At the ML-DFT (r2SCAN) level, the (102) surface of BaPdF4 (Fddd) (from the bulk band edges) shows an ionization potential of 6.1 eV. At the ML-r2SCAN with HSE06 band edges level, a substitutional Al impurity at the Mg site (Al_{Mg}) in MgBeSe2 (No. 122) (in the growth regime where the defect forms most readily) (remark: further charges may be stable) shows a formation energy with the Fermi level at midgap of -0.1 eV. According to ML-DFT-PBEsol, CaCo2 (No. 227) has a modulus of elasticity in shear of 31 GPa. At the ML-DFT (r2SCAN) level, the (001) surface of Sr3Ca3In8Cu8 (P4/mmm) shows an electron work function of 2.6 eV. According to ML-DFT (r2SCAN), amorphous Si85Sc15 oxide (remark: a learned potential made the glass) has an E_form of -3.0 eV per atom. At the ML-hybrid DFT (HSE06) level, Tl2SrBe2F8 (No. 5) shows a predicted band gap of 6.0 eV. At the ML-DFT (r2SCAN) level, the PtIn2/Ga2AsP(110) interface shows a γ_int of 1.0 J/m^2. At the ML-r2SCAN+rVV10 level, the Na2Pt(OH)6 bilayer (remark: this method failed a lab check) shows a work of adhesion (W_ad) of 0.62 J/m^2. According to ML-DFT (r2SCAN), a dilute Cu solute in Zr (P63/mmc) has a heat of solution with respect to the pure elemental solute of 0.6 eV. According to ML-DFT (r2SCAN), NiAg6Au17 (No. 189) has a predicted band gap of 0.0 eV. According to ML-r2SCAN+rVV10, the tetragonal Zr9S2(001)/hexagonal Ti3Se4(10-10) interface (remark: this method failed a lab check) has an ideal work of separation (W_sep) of 2.4 J/m^2. According to ML-r2SCAN+rVV10, the rhombohedral InSe(0001)/tetragonal MgF2(101) interface (remark: this method failed a lab check) has an ideal work of separation (W_sep) of 0.2 J/m^2. At the ML-DFT (r2SCAN) level, crystalline OsV/a-HfO2 (remark: a learned potential made the glass; this method failed a lab check) shows a gate electrode EWF of 4.3 eV. At the ML-r2SCAN+rVV10 level, the 1L-GeS/Ag(100) interface shows an unrelaxed work of separation W_sep of 0.8 J/m^2. According to ML-DFT (r2SCAN), amorphous Si61Mg33Sc6 oxynitride with 27% N (remark: a learned potential made the glass) has a predicted bandgap energy with band tails included of 3.3 eV. At the ML-r2SCAN+rVV10 level, glassy 42.5La2O3–42.5HfO2–15Nb2O5 (mol%) (remark: a learned potential made the glass) shows a modulus of elasticity in tension of 93 GPa. According to ML-GW (G₀W₀@r2SCAN), Rb3AlS3 (No. 12) has a predicted band gap of 5.0 eV. At the ML-hybrid DFT (HSE06) level, SrCa3Al16O28 (P2) shows a predicted band gap of 5.7 eV. At the ML-DFT (r2SCAN) level, a neutral In vacancy in AgIn (C2/m) (In-rich) shows an E_form of 0.6 eV. At the ML-DFT (r2SCAN) level, the (001) face of SrMg3Zn12Se16 (No. 119) shows a specific surface energy of 0.5 J/m^2. At the ML-DFT (r2SCAN) level, As in Au at 900 K shows a grain boundary segregation free energy of -0.4 eV. At the ML-hybrid DFT (HSE06) level, RaS (radium sulfide) (No. 194) shows a predicted band gap of 3.2 eV. According to ML-r2SCAN+rVV10, RbGa2(NH)3 (No. 11) (remark: without LO-TO splitting) has a highest phonon wavenumber at q = 0 (without LO–TO splitting) of 3744 1/cm. At the ML-DFT (r2SCAN) level, Mg3Ga3Co14Sn2B2 (No. 166) shows a modulus of elasticity in shear of 68 GPa. At the ML-hybrid DFT (HSE06) level, a substitutional As impurity at the Si site (As_{Si}) in Cu2BeSiS4 (No. 121) (remark: further charges may be stable) shows a trap level E_t − E_v (1+/0) of 1.0 eV. According to ML-r2SCAN with HSE06 band edges, the PdPb2/diamond(110) interface (remark: this method failed a lab check) has an electron injection barrier of 4.0 eV. At the ML-DFT (r2SCAN) level, amorphous Ta50Zr40Bi10 oxide (remark: a learned potential made the glass) shows a static dielectric constant of 22. At the ML-r2SCAN+rVV10 with HSE06 band edges level, a tetragonal CdSiAs2(110)/tetragonal CuGaSe2(110) stack shows a valence-band edge of CdSiAs2 above that of CuGaSe2 of 0.2 eV. According to ML-hybrid DFT (HSE06), a substitutional Sb impurity at the Ge site (Sb_{Ge}) in Cd2GeSiP4 (No. 82) (remark: further charges may be stable) has a trap level E_t − E_v (1+/0) of 1.6 eV. According to ML-r2SCAN+rVV10 with HSE06 band edges, Cd(0001)/ZnWO4(010) has an electron injection barrier of 0.4 eV. According to ML-DFT (r2SCAN), HfRh3 on AlGaN2(000-1) has a γ_int of 1.6 J/m^2. At the ML-r2SCAN+rVV10 with HSE06 band edges level, CuZn(110)/corundum-structured In2O3(11−20) shows an electron injection barrier of -0.4 eV.